However they are worded, all statements below give machine-learned estimates of the named method's results, not calculations or measurements. Some random noise has been added.

For Li on Ge's site next to interstitial Pt in diamond-cubic Ge (Fd-3m), the pair binding energy (isolated defects minus complex) for neutral pair from neutral constituents expected from ML-hybrid DFT (HSE06) is 3.1 eV.
The pairing energy (energy cost of separating the pair) for neutral pair from neutral constituents that ML-hybrid DFT (HSE06) assigns to B on Ge's site next to interstitial Ni in diamond-cubic Ge (Fd-3m) is 1.2 eV.
For the Be_{Si}-Cu_{i} associate in zinc blende Si0.5Ge0.5 (F-43m, alloy in an ordered configuration), the binding energy E_b for neutral pair from neutral constituents (> 0 is attractive) at the ML-hybrid DFT (HSE06) level of theory is 1.86 eV.
This section concerns an interstitial nickel atom next to an interstitial hafnium atom in zinc-blende SiGe (alloy in an ordered configuration), whose binding energy (positive if they attract) (between neutral defects) in ML-hybrid DFT (HSE06) is 1.31 eV.
Density functional theory with ML-hybrid DFT (HSE06) puts the total neutral-cluster binding energy for the AsN3V cluster in Ge at 7.12 eV.
Method: ML-hybrid DFT (HSE06); property: binding energy E<sub>b</sub> (neutral pair from neutral constituents, energy released on pairing); structure: a substitutional O impurity at the Ge site next to a substitutional In impurity at the Ge site (O<sub>Ge</sub>–In<sub>Ge</sub>) in zinc-blende Si<sub>0.5</sub>Ge<sub>0.5</sub> (alloy in an ordered configuration); value: 1.04 eV.
We report the ML-hybrid DFT (HSE06) pair binding energy (> 0 is attractive) for neutral defects for the Li-Zn pair (Li_Si–Zn_i) in zinc blende SiGe (F-43m, an ordered alloy) as about 4.3 eV.
For reference, the ML-hybrid DFT (HSE06) binding energy (positive if they attract) (between neutral defects) for a Na–Ba defect pair (Na_i–Ba_Si) in zinc-blende Si0.5Ge0.5 (F-43m, an ordered alloy) is 1.8 eV.
Modelling a Mg substitutional on Ge adjacent to a S substitutional on Si in zinc-blende Si0.5Ge0.5 (alloy in an ordered configuration) with ML-hybrid DFT (HSE06), one finds that the binding energy (positive if they attract) (between neutral defects) is 3.05 eV.
The value we adopt for the ML-hybrid DFT (HSE06) binding energy E$_b$ (isolated defects minus complex) for neutral pair from neutral constituents of a complex of a substitutional As atom and a substitutional Pd atom in diamond-cubic Ge is 1.53 eV.
Question: For the Cl_i defect attached to a dopant-vacancy complex of composition TeV in diamond cubic Si (Fd-3m), what is the interstitial trapping energy (energy before capture minus energy after, neutral charge states throughout) in ML-hybrid DFT (HSE06)? Answer: 3.4 eV.
The ML-hybrid DFT (HSE06) data give the stepwise interstitial binding energy for the defect in diamond-cubic Ge (Fd-3m) made by adding the iron interstitial to a complex of one vacancy and four Sb on adjoining lattice sites (remark: all defects neutral) as 2.1 eV.
The interstitial trapping energy (energy before capture minus energy after, neutral charge states throughout) obtained with ML-hybrid DFT (HSE06) for the tungsten interstitial trapped by a dopant-vacancy complex of composition Zn3V in diamond-cubic Ge (Fd-3m) is 2.32 eV.
If ML-hybrid DFT (HSE06) is used for the complex formed when interstitial cobalt joins a vacancy decorated with two Se on adjacent substitutional sites in germanium (Ge) (remark: all defects neutral), the resulting interstitial-to-cluster binding energy is 2.8 eV.
The ML-hybrid DFT (HSE06) functional places the Eb (isolated defects minus complex) for neutral pair from neutral constituents for a substitutional sulfur atom paired with manganese at an interstitial site (S_Si–Mnᵢ) in diamond cubic Si at 1.1 eV.
If ML-hybrid DFT (HSE06) is used for boron substituting for germanium next to cobalt at an interstitial site (B(Ge)–Co(i)) in zinc blende SiGe (F-43m, #216, alloy with ordered site occupancy), the resulting binding energy (positive if they attract) (between neutral defects) is 1.4 eV.
Modelling the $\mathrm{Zn_{i}}$–$\mathrm{H_{Ge}}$ center in zinc-blende Si$_{0.5}$Ge$_{0.5}$ (F$\bar{4}$3m, No. 216, ordered arrangement of the alloy atoms) with ML-hybrid DFT (HSE06), one finds that the E$_{bind}$ for neutral defects (positive = bound) is 4.1 eV.
When Mg$_{Ge}$–Na$_{Ge}$ in zinc-blende Si$_{0.5}$Ge$_{0.5}$ (ordered alloy phase) is treated with ML-hybrid DFT (HSE06), the binding energy of the complex (neutral defects, positive if bound) is about 0.86 eV.
